Estimated by a model fitted to DFT

ML-predicted r2SCAN+rVV10 predicts that P-3m1 SiTe₂ (10-10) on a P3₁21 Te (10-10) substrate (remark: this method failed a lab check: work of separation) has an ideal work of separation (W_sep) of 0.21 J/m^2. ML-predicted r2SCAN+rVV10 gives tugarinovite-type MoO₂ (100) with a Ce (001) overlayer (remark: this method has passed no lab check, and failed one on pairs that react) a separation work of 2.96 J/m^2. ML-predicted r2SCAN+rVV10 predicts that P6₃/mmc Mo₂GaC (0001) on a Pnma PdSi (101) substrate has an ideal work of separation (W_sep) of 4.05 J/m^2. ML-predicted r2SCAN+rVV10 gives Pnma IrSi (011) on a P4₂/n Zr₃Ge (100) substrate an ideal work of separation (W_sep) of 4.31 J/m^2. ML-predicted r2SCAN+rVV10 gives Fm-3m Al (100) on a Pnma P₂O₅ (100) substrate (remark: this method failed a lab check: work of separation) an ideal work of separation (W_sep) of 0.29 J/m^2. ML-predicted r2SCAN+rVV10 gives Pm-3m SmRh(100) on Pm-3m NiAl(111) an ideal work of separation (W_sep) of 4.4 J/m^2. ML-predicted r2SCAN+rVV10 predicts that P4/nmm InBi (102) on a Fm-3m Cu (111) substrate has an ideal work of separation (W_sep) of 1.54 J/m^2. ML-predicted r2SCAN+rVV10 gives P-6m2 LiPd(10-10) on I4/mcm Ba3TiS5(001) (remark: this method failed a lab check: work of separation) an ideal work of separation (W_sep) of 1.02 J/m^2. ML-predicted r2SCAN+rVV10 predicts that Pm-3m YPd₃ (111) on a P-31c Ti₃O (0001) substrate has an ideal work of separation (W_sep) of 4.26 J/m^2. ML-predicted r2SCAN+rVV10 gives P4/nmm LaOCl (001) on a R3m Sb₂TeSe₂ (0001) substrate an ideal work of separation (W_sep) of 0.22 J/m^2. ML-predicted r2SCAN+rVV10 predicts that Sr-ended orthorhombic perovskite-type SrHfO₃ (010) with a Fe (110) overlayer (remark: this method failed a lab check: a work of adhesion's change between two substrates) has a separation work of 1.45 J/m^2. ML-predicted r2SCAN+rVV10 predicts that I4/mmm TaNi₂ (001) on a Ccce AuSn₄ (110) substrate has an ideal work of separation (W_sep) of 2.97 J/m^2. ML-predicted r2SCAN+rVV10 predicts that R-3c Ni₃C (01-12) on a R-3m PtCoO₂ (01-12) substrate has an ideal work of separation (W_sep) of 2.74 J/m^2. ML-predicted r2SCAN+rVV10 gives Fm-3m SrS (100) on a P-4m2 CdZnTe₂ (112) [zincblende (110)] substrate an ideal work of separation (W_sep) of 0.3 J/m^2. ML-predicted r2SCAN+rVV10 gives Fm-3m Pb(100) on Pbca ZnAs(100) (remark: this method failed a lab check: work of separation) an ideal work of separation (W_sep) of 0.64 J/m^2. ML-predicted r2SCAN+rVV10 gives Cmc21 WP2(111) on I-42d AgAlS2(101) (remark: this method failed a lab check: work of separation) an ideal work of separation (W_sep) of 1.19 J/m^2. ML-predicted r2SCAN+rVV10 predicts that Pa-3 PdSb₂ (110) on a P2₁/m HfSe₃ (001) substrate (remark: this method failed a lab check: work of separation) has an ideal work of separation (W_sep) of 0.73 J/m^2. ML-predicted r2SCAN+rVV10 gives P63/mmc Os(0001) on R-3m PdCoO2(01-12) an ideal work of separation (W_sep) of 3.07 J/m^2. ML-predicted r2SCAN+rVV10 gives C-ended antiperovskite-type Ti₃AlC (001) with a Ca (001) overlayer (remark: this method has passed no lab check, and failed one on pairs that react) a separation work of 1.56 J/m^2. ML-predicted r2SCAN+rVV10 predicts that R32 Ni₃Se₂ (01-12) on a P4₂/mmc PtS (101) substrate (remark: this method failed a lab check: work of separation) has an ideal work of separation (W_sep) of 1.16 J/m^2. ML-predicted r2SCAN+rVV10 predicts that Pnma CaZrO3(010) on P-3m1 SrMg2Bi2(0001) has an ideal work of separation (W_sep) of 1.26 J/m^2. ML-predicted r2SCAN+rVV10 predicts that Cmc2₁ Ag₅SbS₄ (110) on an I-42d SiO₂ (101) substrate has an ideal work of separation (W_sep) of 1.6 J/m^2. ML-predicted r2SCAN+rVV10 gives Fddd TiSi₂ (001) on a P6₃/mmc LaSeF (0001) substrate (remark: this method failed a lab check: work of separation) an ideal work of separation (W_sep) of 1.28 J/m^2. ML-predicted r2SCAN+rVV10 gives I4/m Nb4N5(100) on Fm-3m TaN(100) an ideal work of separation (W_sep) of 2.6 J/m^2. ML-predicted r2SCAN+rVV10 predicts that MoN-ended δ-MoN-type MoN (11−20) with a Pt (111) overlayer (remark: this method has passed no lab check, and failed one on pairs that react) has a separation work of 3.62 J/m^2. ML-predicted r2SCAN+rVV10 predicts that P-6m2 MoP (0001) on a P6₃/mmc BN (0001) substrate (remark: this method failed a lab check: work of separation) has an ideal work of separation (W_sep) of 0.95 J/m^2. ML-predicted r2SCAN+rVV10 predicts that Pm-3m NdB₆ (111) on a Fd-3m NdMg₂ (111) substrate has an ideal work of separation (W_sep) of 2.19 J/m^2. ML-predicted r2SCAN+rVV10 predicts that I4/mcm Ni2B(101) on C2/m BiS2(110) (remark: this method failed a lab check: work of separation) has an ideal work of separation (W_sep) of 1.95 J/m^2. ML-predicted r2SCAN+rVV10 gives Fm-3m CoSi₂ (111) on a P4mm BaTiO₃ (110) substrate (remark: this method failed a lab check: work of separation) an ideal work of separation (W_sep) of 1.36 J/m^2. ML-predicted r2SCAN+rVV10 gives Fm-3m ZrC (100) on an I4/mcm Nb₅Ge₃ (110) substrate an ideal work of separation (W_sep) of 2.89 J/m^2. ML-predicted r2SCAN+rVV10 predicts that P2₁/m TaSe₃ (001) on a P2/c YTaO₄ (001) substrate (remark: this method failed a lab check: work of separation) has an ideal work of separation (W_sep) of 0.34 J/m^2. ML-predicted r2SCAN+rVV10 gives I41/amd GdVO4(110) on P-3m1 CaMg2N2(0001) an ideal work of separation (W_sep) of 1.07 J/m^2.